Estimates for ideal, clean interfaces

| formula | functional | remark | result |
|---|---|---|---|
| MnPt(101) on Cu2SnTe3(121) | estimated r2SCAN+rVV10 | - | ideal work of separation (W_sep) 1.7 J/m^2 |
| Ge(110) on AlInP2(112) [zincblende (110)] | estimated r2SCAN+rVV10 | - | ideal work of separation (W_sep) 2.1 J/m^2 |
| Im-3m K(110) on R-3c LaAlO3(11-20) | estimated r2SCAN+rVV10 | this method failed a lab check: work of separation | ideal work of separation (W_sep) 0.6 J/m^2 |
| Cmcm ScGe(010) on I4/mcm TiSb2(101) | estimated r2SCAN+rVV10 | - | ideal work of separation (W_sep) 1.6 J/m^2 |
| Zr5Si3(10-10) on Bi2TeO6(010) | estimated r2SCAN+rVV10 | this method failed a lab check: work of separation | ideal work of separation (W_sep) 5.5 J/m^2 |
| Mn2Au(103) on Sc2C(01-11) | estimated r2SCAN+rVV10 | - | ideal work of separation (W_sep) 2.8 J/m^2 |
| Sr(111)/LaGaO3(120) (orthorhombic perovskite structure) interface | estimated r2SCAN+rVV10 | this method failed a lab check: a work of adhesion's change between two substrates | separation work 1.5 J/m^2 |
| TaN(11-20) [P-6m2] on CuAl2(110) | estimated r2SCAN+rVV10 | - | ideal work of separation (W_sep) 3.2 J/m^2 |
| Nb(110) on Nb-ended Nb2AlC(0001) (211 MAX structure) | estimated r2SCAN+rVV10 | this method has passed no lab check, and failed one on pairs that react | separation work 5.1 J/m^2 |
| Li(100) on Ti2Se(100) | estimated r2SCAN+rVV10 | - | ideal work of separation (W_sep) 1.7 J/m^2 |
| TaTe2(20-1) on HfS2(0001) | estimated r2SCAN+rVV10 | this method failed a lab check: work of separation | ideal work of separation (W_sep) 0.3 J/m^2 |
| Rh2P(100) on CoAl2O4(100) | estimated r2SCAN+rVV10 | this method failed a lab check: work of separation | ideal work of separation (W_sep) 2.2 J/m^2 |
| MoN(10-11) on W2B(101) | estimated r2SCAN+rVV10 | - | ideal work of separation (W_sep) 5.1 J/m^2 |
| Mo2N(100) on Fe2B(101) | estimated r2SCAN+rVV10 | - | ideal work of separation (W_sep) 3.8 J/m^2 |
| V3Sb(110) on OsSi(100) | estimated r2SCAN+rVV10 | this method failed a lab check: work of separation | ideal work of separation (W_sep) 5.6 J/m^2 |
| LiI(100) on SrTe(100) | estimated r2SCAN+rVV10 | - | ideal work of separation (W_sep) 0.3 J/m^2 |
| Pm-3m TmTl(110) on Fm-3m BaF2(110) | estimated r2SCAN+rVV10 | this method failed a lab check: work of separation | ideal work of separation (W_sep) 0.8 J/m^2 |
| TaN(10-10) [P-6m2] on ErAuSn(110) | estimated r2SCAN+rVV10 | this method failed a lab check: work of separation | ideal work of separation (W_sep) 1.9 J/m^2 |
| R-3m KHoS2(0001) on P-3m1 BaMg2As2(0001) | estimated r2SCAN+rVV10 | - | ideal work of separation (W_sep) 0.3 J/m^2 |
| TiRu(100) on ThP(100) | estimated r2SCAN+rVV10 | - | ideal work of separation (W_sep) 3.3 J/m^2 |
| Hf5Ge3(10-10) on LaRh(001) | estimated r2SCAN+rVV10 | - | ideal work of separation (W_sep) 2.9 J/m^2 |
| LaB6(111) on Cr2AlC(0001) | estimated r2SCAN+rVV10 | - | ideal work of separation (W_sep) 4.3 J/m^2 |
| I4/mmm MoSi2(110) on P63/mmc Be(0001) | estimated r2SCAN+rVV10 | - | ideal work of separation (W_sep) 3 J/m^2 |
| R-3m LiCoO2(10-14) on Fm-3m MgSe(100) | estimated r2SCAN+rVV10 | - | ideal work of separation (W_sep) 0.5 J/m^2 |
| Cmc21 WP2(111) on R-3m RbErS2(10-14) | estimated r2SCAN+rVV10 | this method failed a lab check: work of separation | ideal work of separation (W_sep) 1 J/m^2 |
| Ta2Ni(110) on AgYTe2(101) | estimated r2SCAN+rVV10 | this method failed a lab check: work of separation | ideal work of separation (W_sep) 2.3 J/m^2 |
| HoRh(100) on Ca4Sb2O(001) | estimated r2SCAN+rVV10 | this method failed a lab check: work of separation | ideal work of separation (W_sep) 2 J/m^2 |
| SrSn(010) on BAs(110) | estimated r2SCAN+rVV10 | this method failed a lab check: work of separation | ideal work of separation (W_sep) 0.8 J/m^2 |
| LiTl(110) on Zr3Al3C5(0001) | estimated r2SCAN+rVV10 | - | ideal work of separation (W_sep) 1.5 J/m^2 |
| Li(110)/MoSi-terminated Mo3Si(001) (A15 structure) interface | estimated r2SCAN+rVV10 | this method has passed no lab check, and failed one on pairs that react | separation work 2.1 J/m^2 |
| TbMg(111) on La4Ti3O12(0001) | estimated r2SCAN+rVV10 | this method failed a lab check: work of separation | ideal work of separation (W_sep) 2.1 J/m^2 |
| Ti2N(111) on Pd7Se2(001) | estimated r2SCAN+rVV10 | - | ideal work of separation (W_sep) 3.8 J/m^2 |